# Approximate values from a learned model for possibly hypothetical materials (not first-principles results)

Task: estimate the ML-r2SCAN+U result for SrCu3Mn4O12 [Im-3] (remark: without LO-TO splitting).
Answer: ω_max(Γ) 646 cm-1

Task: estimate the ML-r²SCAN result for Ca4Sn9Hg8Sb3 [Pmm2].
Answer: compression modulus 43.5 GPa

Q: What does ML-r2SCAN+rVV10 with HSE06 band edges give for In on Sn's site in SnS [Pnma] (remark: further charges may be stable)?
A: The acceptor ionization energy (-1/0) is 0.31 eV.

Task: estimate the ML-r2SCAN+rVV10 result for a dilute Sc dopant in Sb [R-3m].
Answer: dissolution energy from the elemental solute -0.68 eV

Q: What does ML-r2SCAN with hybrid band edges give for an amorphous Y2O3 gate dielectric on 4H-SiC (remark: a learned potential made the glass; this method failed a lab check)?
A: The conduction-edge offset (barrier for electrons) is -0.21 eV.

Task: estimate the ML-r2SCAN+rVV10 result for amorphous Al90K10 oxide (remark: a learned potential made the glass).
Answer: formation energy per atom (E_form) -3.15 eV/atom

Q: What does ML-r²SCAN give for CaLa3Co2Ni6N12 [P3m1]?
A: The E_form is -0.46 eV/atom.

Q: What does ML-r²SCAN give for amorphous Mg85S15 oxide (remark: a learned potential made the glass)?
A: The formation energy per atom (ΔEf) is -2.80 eV/atom.

Q: What does ML-r2SCAN with HSE06 band edges give for Ba on K's site in KCa4(BO3)3 [Ama2] (remark: further charges may be stable)?
A: The acceptor ionization energy (-1/0) is 5.81 eV.

Q: What does ML-r2SCAN with HSE06 band edges give for a vacancy on the oxygen sublattice (VO) in SrSc2Sb2O7 [R32] (in the growth environment that most promotes this defect) (remark: further charges may be stable)?
A: The formation energy with the Fermi level at midgap is 2.26 eV.

Task: estimate the ML-r2SCAN+rVV10 with HSE06 band edges result for Fm-3m GeTe(100) on Cmcm DyCl3(001) (remark: 4f levels left out).
Answer: valence band discontinuity ΔEv (positive if higher in the film) 4.32 eV

Task: estimate the ML-r²SCAN result for ScAlGa3Fe [P4/mmm].
Answer: E_form -0.32 eV/atom